Surrogate-model predictions

* NaScO2(10-14) on top of Li3Sb(100): ML-r2SCAN+rVV10 interfacial work of separation 0.9 J/m^2
* Li(110) on ZrN(110) (rock salt structure): ML-r2SCAN+rVV10 (remark: this method has passed no lab check, and failed one on pairs that react) interfacial work of separation 2.3 J/m^2
* TiN(001) on B-ended NbB2(0001) (aluminium diboride structure): ML-r2SCAN+rVV10 (remark: this method has passed no lab check, and failed one on pairs that react) interfacial work of separation 2.1 J/m^2
* LaRh(010) on top of CaZrO3(010): ML-r2SCAN+rVV10 (remark: this method failed a lab check: work of separation) interfacial work of separation 2.2 J/m^2
* PtSn(10-10) on top of MgO2H2(0001): ML-r2SCAN+rVV10 (remark: this method failed a lab check: work of separation) interfacial work of separation 0.4 J/m^2
* RuAl(110) on top of TlBiTe2(01-12): ML-r2SCAN+rVV10 (remark: this method failed a lab check: work of separation) interfacial work of separation 1.7 J/m^2
* In(001) on top of SnS2(0001): ML-r2SCAN+rVV10 (remark: this method failed a lab check: work of separation) interfacial work of separation 0.4 J/m^2
* ScAl3(110) on top of Cu2SiS3(010): ML-r2SCAN+rVV10 (remark: this method failed a lab check: work of separation) interfacial work of separation 1.6 J/m^2
* CoGe(001) on top of Mo(110): ML-r2SCAN+rVV10 interfacial work of separation 4.3 J/m^2
* MnP-type NiGe(011)/Na(110) interface: ML-r2SCAN+rVV10 (remark: this method has passed no lab check, and failed one on pairs that react) interfacial work of separation 1.5 J/m^2
* PdTe(10-11) on top of SrCaGe(001): ML-r2SCAN+rVV10 (remark: this method failed a lab check: work of separation) interfacial work of separation 1.5 J/m^2
* rock salt-type HfC(001)/Al(111) interface: ML-r2SCAN+rVV10 (remark: this method has passed no lab check, and failed one on pairs that react) interfacial work of separation 2.3 J/m^2
* Ce(111) on TaC(110) (rock salt structure): ML-r2SCAN+rVV10 (remark: this method has passed no lab check, and failed one on pairs that react) interfacial work of separation 4.5 J/m^2
* RbErS2(10-14) on top of RbTmO2(10-14): ML-r2SCAN+rVV10 interfacial work of separation 0.7 J/m^2
* P4/mmm MnPd(101) on P6/mmm VB2(10-12): ML-r2SCAN+rVV10 interfacial work of separation 3.6 J/m^2
* Pt-terminated delafossite-type PtCoO2(0001)/RuAl(110) interface: ML-r2SCAN+rVV10 (remark: this method has passed no lab check, and failed one on pairs that react) interfacial work of separation 5.7 J/m^2
* P63/mcm Ti5Si3(10-10) on Cmc21 K2S3(010): ML-r2SCAN+rVV10 (remark: this method failed a lab check: work of separation) interfacial work of separation 3.5 J/m^2
* Pm-3m LaZn(100) on I4/mmm Ba2ZrO4(001): ML-r2SCAN+rVV10 (remark: this method failed a lab check: work of separation) interfacial work of separation 1.2 J/m^2
* CoGe(100) on top of MoSi2(001): ML-r2SCAN+rVV10 interfacial work of separation 3 J/m^2
* Fe(100) on top of BAs(110): ML-r2SCAN+rVV10 (remark: this method failed a lab check: work of separation) interfacial work of separation 3.2 J/m^2
* Sb2Te3(0001) on top of KCuO2(110): ML-r2SCAN+rVV10 interfacial work of separation 0.2 J/m^2
* Mo2B(101) on top of K2SO4(001): ML-r2SCAN+rVV10 (remark: this method failed a lab check: work of separation) interfacial work of separation 0.7 J/m^2
* BaPd(010) on top of ScPt3(100): ML-r2SCAN+rVV10 interfacial work of separation 2.1 J/m^2
* P-3m1 Sm2O2Se(01-11) on R-3m RbTmS2(10-11): ML-r2SCAN+rVV10 interfacial work of separation 0.7 J/m^2